{"formula": "SrSc2O4", "sg": "Cmce, orthorhombic", "xc": "ML-r2SCAN, without spin-orbit coupling, over all directions", "effective mass of electrons [m0]": 0.85}
{"formula": "Nd2As4O9", "sg": "P-1, triclinic", "xc": "ML-r2SCAN meta-GGA", "effective mass of electrons [m0]": 2.08}
{"formula": "KCuF6", "sg": "R-3m, rhombohedral", "xc": "ML-r2SCAN meta-GGA", "effective mass of electrons [m0]": 3.6}
{"formula": "ZrMoO5", "sg": "C222_1, orthorhombic", "xc": "ML-r2SCAN+rVV10", "effective mass of electrons [m0]": 1.29}
{"formula": "AlF3", "sg": "R-3c", "xc": "ML-r2SCAN, without spin-orbit coupling, over all directions", "effective mass of electrons [m0]": 0.58}
{"formula": "ordered Mg0.875Cd0.125S", "sg": "Pn-3, cubic", "xc": "ML-r2SCAN+rVV10", "effective mass of electrons [m0]": 0.32}
{"formula": "Pa2TlGaMo2O12", "sg": "C2/c, monoclinic", "xc": "ML-r2SCAN+U", "effective mass of electrons [m0]": 7.9}
{"formula": "Rb4MnBr7", "sg": "C2/m, monoclinic", "xc": "ML-r2SCAN+U+rVV10", "effective mass of electrons [m0]": 6.2}
{"formula": "Cd3FeH8Pb3N6O2", "sg": "P-42_1m, tetragonal", "xc": "ML-r2SCAN+rVV10", "effective mass of electrons [m0]": 0.47}
{"formula": "Na2VMnH6", "sg": "P-4", "xc": "ML-r2SCAN+rVV10", "effective mass of electrons [m0]": 1.48}
{"formula": "ordered Cd0.75Zn0.25P2", "sg": "P2_1, monoclinic", "xc": "ML-r2SCAN meta-GGA", "effective mass of electrons [m0]": 0.55}
{"formula": "K2TiW3O12", "sg": "R-3m", "xc": "ML-r2SCAN meta-GGA", "effective mass of electrons [m0]": 1.50}
{"formula": "K4Np2HgPdF18", "sg": "P-4, tetragonal", "xc": "ML-r2SCAN meta-GGA", "effective mass of electrons [m0]": 28}
{"formula": "Rb2Ca2O3", "sg": "I2_13, cubic", "xc": "ML-r2SCAN meta-GGA", "effective mass of electrons [m0]": 0.46}
{"formula": "Cs2BiAsSe4", "sg": "P2/m", "xc": "ML-r2SCAN meta-GGA", "effective mass of electrons [m0]": 0.257}
{"formula": "LaRhI6", "sg": "R-3m, rhombohedral", "xc": "ML-r2SCAN meta-GGA", "effective mass of electrons [m0]": 0.98}
{"formula": "Si7C", "sg": "P-43m", "xc": "ML-HSE06 + spin-orbit coupling", "effective mass of electrons [m0]": 0.267}
{"formula": "LiYCd2Te4", "sg": "P-3m1, trigonal", "xc": "ML-r2SCAN+rVV10", "effective mass of electrons [m0]": 0.49}
{"formula": "Zn3O2(CO3)", "sg": "Pbam", "xc": "ML-r2SCAN meta-GGA", "effective mass of electrons [m0]": 0.39}
{"formula": "KInO(CrO4)", "sg": "C2/c, monoclinic", "xc": "ML-r2SCAN meta-GGA", "effective mass of electrons [m0]": 3.6}
{"formula": "RbNaU2Cu2S6", "sg": "P2_1/m, monoclinic", "xc": "ML-r2SCAN meta-GGA", "effective mass of electrons [m0]": 4.4}
{"formula": "CH7BiO", "sg": "Immm, orthorhombic", "xc": "ML-r2SCAN+rVV10", "effective mass of electrons [m0]": 0.48}
{"formula": "RaTeS2", "sg": "P-42_1m, tetragonal", "xc": "ML-r2SCAN+rVV10", "effective mass of electrons [m0]": 0.58}
{"formula": "Zr5Ge3Se2O14", "sg": "P-1, triclinic", "xc": "ML-r2SCAN meta-GGA", "effective mass of electrons [m0]": 1.80}
{"formula": "C3H5KN4O3S", "sg": "P2_1/c, monoclinic", "xc": "ML-r2SCAN+rVV10", "effective mass of electrons [m0]": 8.2}
{"formula": "BiAsSe3", "sg": "R3m", "xc": "ML-r2SCAN+rVV10", "effective mass of electrons [m0]": 0.193}
{"formula": "GeSb2Se6", "sg": "C2/c", "xc": "ML-r2SCAN+rVV10", "effective mass of electrons [m0]": 0.55}
{"formula": "C22H30O4S2Sc2", "sg": "P-1, triclinic", "xc": "ML-r2SCAN+rVV10", "effective mass of electrons [m0]": 7.6}
{"formula": "NiSeS4", "sg": "Pc", "xc": "ML-r2SCAN meta-GGA", "effective mass of electrons [m0]": 1.21}
{"formula": "K4LaFe9Ge2O20", "sg": "Pca2_1, orthorhombic", "xc": "ML-r2SCAN+U", "effective mass of electrons [m0]": 12.9}
{"formula": "YAuMgSe3", "sg": "Cmcm, orthorhombic", "xc": "ML-r2SCAN meta-GGA", "effective mass of electrons [m0]": 0.40}
{"formula": "MgGaO2", "sg": "P6_3/mmc, hexagonal", "xc": "ML-r2SCAN meta-GGA", "effective mass of electrons [m0]": 0.42}